Machine-learning estimates for real and hypothetical materials (not first-principles results):

With ML-r²SCAN, we obtain for the (001) surface of Ru4Ir6Sb11Te9 (P1) a r²SCAN ΔE_ads(S) of -0.43 eV.

Calculations on a (110)-oriented AlCu3 surface (Fm-3m) with an ML model of the study of adsorption in HSE06+D4 (starting from r²SCAN's structures) yield a H* adsorption energy ΔE_ads (hybrid DFT, HSE06+D4) of -0.31 eV.

Calculations on the (111) surface of ThMo2B2 (Fddd) with ML-RPBE yield an energy of adsorption of NH2 (GGA-RPBE) of -1.17 eV.

With ML-RPBE, we obtain for the (001) surface of Ca4As3Ge (Pmm2) an energy of adsorption of OH (GGA-RPBE) of -1.14 eV.

Calculations on the (100) surface of Ti2FeCo5 (I4/mmm) with ML-RPBE yield a RPBE-calculated oxygen adsorption energy ΔE_O* of -1.61 eV.

Calculations on a (012)-oriented V4N5 surface (P-1) with ML-r²SCAN yield a r²SCAN ΔE_ads(F) of -0.93 eV.

Calculations on the (01-15) surface of MgNbN2 (R-3m) with an ML model of the study of adsorption in HSE06 (starting from r²SCAN's structures) yield a HSE06 ΔE_ads(N) of 0.78 eV.

Calculations on a (10-1)-oriented Ir3Sn4Fe2Sc6Zr3 surface (P21/m) with an ML model of the study of adsorption in HSE06+D4 (starting from r²SCAN's structures) yield a H* adsorption energy ΔE_ads (hybrid DFT, HSE06+D4) of -1.12 eV.

Calculations on a (110)-oriented Ge3Sb4O12 surface (I-43d) with an ML model of the study of adsorption in HSE06 (starting from r²SCAN's structures) yield a HSE06 ΔE_ads(H) of -0.89 eV.

Calculations on the (110) surface of HfZr3O8 (P-42m) with an ML model of the study of adsorption in HSE06+D4 (starting from r²SCAN's structures) yield a HSE06-D4 adsorption energy of CO of -0.63 eV.

Calculations on a (110)-oriented SiRuSb surface (F-43m) with ML-RPBE yield a RPBE-calculated hydrogen adsorption energy ΔE_H* of -0.23 eV.

Calculations on a (10-12)-oriented Sn3HfZr2 surface (P-3m1) with an ML model of the study of adsorption in HSE06 (starting from r²SCAN's structures) yield a HSE06 ΔE_ads(N) of -1.44 eV.